Estimated by a model fitted to DFT

At the surrogate r²SCAN+rVV10 level, cubic Ta3Al2C(110) on top of pyrochlore gadolinium stannate (110) (remark: this method failed a lab check: work of separation) shows an interface separation energy of 2.1 J/m2.
At the surrogate r²SCAN+rVV10 level, hexagonal aluminum diboride (0001) on top of TiSi2-type RuAl2(001) (remark: this method failed a lab check: work of separation) shows an interface separation energy of 3.1 J/m2.
According to surrogate r²SCAN+rVV10, orthorhombic lanthanum yttrium oxide (110) on top of orthorhombic osmium diphosphide (001) has an interface separation energy of 1.6 J/m2.
According to surrogate r²SCAN+rVV10, trigonal calcium magnesium nitride (0001) on top of rhombohedral Ba3Nb2O8(0001) has an interface separation energy of 0.6 J/m2.